Estimates from a network trained on simulations for possibly hypothetical materials.

Ta4VS8 (space group P63/mmc, No. 194), paired Ta-on-V and V-on-Ta antisites, charge: 0 by ML-DFT-r2SCAN -> energy to exchange two nearby atoms 1.32 eV
Ge(SO3)2 (space group P21/c), Dy on Ge's site by ML-DFT-HSE06 (remark: further charges may be stable; 4f levels left out) -> transition level above valence band (0/-1) 1.96 eV
GaNH3I3 homobilayer by ML-r2SCAN+rVV10 (remark: this method failed a lab check) -> work of separation 0.227 J/m²
Y3RhPd2 (space group P4/mmm, No. 123) by ML-DFT-r2SCAN -> phonon-limited resistivity at 300 K 13.3 μΩ cm
TiO2 (space group Pbcn), Si on Ti's site by ML-r2SCAN with HSE06 band edges (remark: further charges may be stable) -> transition level above valence band (+1/0) 0.82 eV
Gd3Ag4Sn2 (space group Amm2) by ML-DFT-r2SCAN -> bulk modulus 74 GPa
Sc2SiO5 (space group I41/amd), (103) surface by ML-r2SCAN+rVV10 -> ionization energy 7.04 eV
Ca6Ga13Re2Sn6 (space group P6/m, No. 175) by ML-DFT-r2SCAN -> shear modulus 37.9 GPa
CsGaTeS (space group C2/c, No. 15), gallium antisite on the sulfur site by ML-r2SCAN+rVV10 with HSE06 band edges (remark: further charges may be stable) -> transition level above valence band (0/-1) 1.69 eV
PdGa in contact with c-BN(001) by ML-r2SCAN with HSE06 band edges (remark: this method failed a lab check) -> electron barrier 3.21 eV
Ta5Co17GeCa (001) (space group I4mm, No. 107) by ML-RPBE -> adsorption energy of C by RPBE 2.10 eV
Sc6OsZn2 (space group P-62m, No. 189) by ML-r2SCAN+rVV10 -> predicted band gap 0.00 eV